Provenance: each value below was estimated by a machine-learned model emulating the named method, and none was calculated or measured. Some random noise has been added.

Next is antimony(0001) deposited over 2.22 ML of boron on Ta-ended ditantalum nitride (0001) (remark: this method has passed no lab check, and failed one on pairs that react), where ML-predicted r2SCAN+rVV10 puts the work of separation (relaxed separated slabs minus the joined interface, per unit area, with the impurity on its preferred side) at about 1.2 J m-2.
The binding energy E_b (neutral pair from neutral constituents, isolated defects minus complex) that ML-predicted HSE06 assigns to Li_i-Re_Ge in germanium is 1.31 eV.
For reference, the ML-predicted r²SCAN segregation energy (minimum dopant energy over interface sites minus its energy within the semiconductor) for the Be_Ge substitutional defect at the interface between hafnium digermanide and germanium(001) (remark: an idealized interface) is -0.5 eV.
The ML-predicted r2SCAN+rVV10 interfacial work of separation for disilicon dinitride oxide (110) coated with thallium(0001), with oxygen at 3.0 atoms per nm² at the boundary (remark: this method failed its lab check) is about 2.1 J m-2.
The short answer is that the ML-predicted HSE06 interstitial trapping energy for an extra tungsten atom between lattice sites added to the vacancy-dopant cluster As3V in diamond cubic Si (Fd-3m) (remark: all defects neutral) is about 2.1 eV.
If you need the binding energy (positive if they attract) (between neutral defects) for the Al_i–Ta_i center in zinc-blende SiGe (atomically ordered alloy), ML-predicted HSE06 gives 0.7 eV.
For the calcium–sodium complex ($\mathrm{Ca_{Ga}}$–$\mathrm{Na_{Ga}}$) in beta-gallium sesquioxide, the E$_b$ (positive if bound) for neutral pair from neutral constituents expected from ML-predicted HSE06 is -0.81 eV.
Evaluating the defect-pair binding energy (all species neutral, positive for attraction) for an adsorbed chlorine atom as a nearest neighbour of bromine on the S sublattice in single-layer molybdenum disulfide with ML-predicted HSE06 gives about 2.3 eV.
Here the impurity-modified work of separation for the indium(101)-on-Al-ended Ta$_{2}$AlC(0001) interface carrying 0.20 ML of chromium (remark: this method has passed no lab check, and failed one on pairs that react) is given by ML-predicted r2SCAN+rVV10 as 2.1 J m-2.
Method: ML-predicted HSE06; property: pair binding energy; structure: an added tantalum atom on top of the layer in the first coordination shell of an added vanadium atom on top of the layer in single-layer tungsten diselenide (remark: all defects neutral); value: 2.40 eV.
ML-predicted HSE06 | the (Ba(Ge) + Al(i)) complex in Ge | binding energy (positive if they attract) (between neutral defects) | 2.35 eV
We consider the N_Si substitutional defect at the buried interface of Sr$_{5}$Ge$_{3}$ (relaxed from COD 8101451)-covered silicon(110) (remark: an idealized interface), for which the ML-predicted r²SCAN bulk-to-interface segregation energy is -3.9 eV.
The table lists the ML-predicted r²SCAN relaxed work of separation (impurity left on the energetically preferred surface) for the nickel(001)-on-calcium fluoride (111) interface carrying 5.6 atoms of phosphorus per square nanometre (remark: not checked against measurements) as 0.1 J m-2.
The interstitial trapping energy for interstitial boron bound to a single In3V defect in diamond cubic Si (Fd-3m) (remark: all defects neutral), according to ML-predicted HSE06, is about 3.5 eV.
